Machine-learning estimates, not calculations

compound & functional & remark & work of separation [J/m²] \\
\hline
Fm-3m NbN(100) on R-3m SrCN2(01-12) & estimated r2SCAN+rVV10 & this method failed a lab check: work of separation & 0.98 \\
AgMg(110)/C-terminated Ti$_3$AlC(111) (antiperovskite structure) & estimated r2SCAN+rVV10 & this method has passed no lab check, and failed one on pairs that react & 2.77 \\
NbAs(101) on a BeS(111)A substrate & estimated r2SCAN+rVV10 & this method failed a lab check: work of separation & 1.84 \\
PrMg(111) on a cubic PbTiO$_3$(100) substrate & estimated r2SCAN+rVV10 & this method failed a lab check: work of separation & 2.52 \\
Fe$_3$O$_4$(110) on a Cu$_3$NbSe$_4$(110) substrate & estimated r2SCAN+rVV10 & this method failed a lab check: work of separation & 1.28 \\
TiSb$_2$(110) on a SrCN$_2$(01$\bar{1}$2) substrate & estimated r2SCAN+rVV10 & this method failed a lab check: work of separation & 0.49 \\
IrO$_2$(100) on a Ta$_3$B$_2$(100) substrate & estimated r2SCAN+rVV10 & - & 4.82 \\
Fm-3m Ag(110) on Fd-3m Ge(100) & estimated r2SCAN+rVV10 & this method failed a lab check: work of separation & 1.78 \\
Sr$_3$V$_2$O$_8$(01$\bar{1}$2) on a Cu$_3$NbS$_4$(110) substrate & estimated r2SCAN+rVV10 & - & 0.98 \\
MgTe$_2$O$_5$(001) on a Ca$_2$Nb$_2$O$_7$(110) substrate & estimated r2SCAN+rVV10 & - & 0.52 \\
Y$_2$C$_3$(110) on a V$_3$B$_2$(110) substrate & estimated r2SCAN+rVV10 & - & 3.4 \\
ZrTe$_3$(001) on a trigonal GeO$_2$(10$\bar{1}$0) substrate & estimated r2SCAN+rVV10 & this method failed a lab check: work of separation & 0.53 \\
KCl(110) on a RbLuSe$_2$(10$\bar{1}$4) substrate & estimated r2SCAN+rVV10 & - & 0.32 \\
R-3 Mo3Te4(10-11) on Pnma Sr2Sn(100) & estimated r2SCAN+rVV10 & this method failed a lab check: work of separation & 1.48 \\
TiSb$_2$(101) on a Zr$_2$Si(101) substrate & estimated r2SCAN+rVV10 & - & 3.1 \\
Ta$_2$GaC(0001) on a Ta$_2$AlC(0001) substrate & estimated r2SCAN+rVV10 & - & 6.8 \\
Nb$_3$B$_2$(100) on a NdTe(100) substrate & estimated r2SCAN+rVV10 & - & 2.27 \\
Pnma PdSi(111) on Fm-3m CoSi2(111) & estimated r2SCAN+rVV10 & - & 2.45 \\
Pm-3m YbHg(111) on P-421c Pd4Se(100) & estimated r2SCAN+rVV10 & - & 3.25 \\
Pm-3m TbMg(110) on P-4m2 InGaSb2(100) [zincblende (110)] & estimated r2SCAN+rVV10 & this method failed a lab check: work of separation & 1.74 \\
Pt$_2$Si(101) on a BiOI(001) substrate & estimated r2SCAN+rVV10 & this method failed a lab check: work of separation & 0.56 \\
I4122 CdAs2(110) on P42/mnm SnO2(100) & estimated r2SCAN+rVV10 & - & 0.81 \\
I4/m CsAgO(110) on P63/mmc MoSe2(0001) & estimated r2SCAN+rVV10 & - & 0.33 \\
Fd-3m LaMg2(100) on R-3m Ti8C5(01-12) & estimated r2SCAN+rVV10 & - & 2.17 \\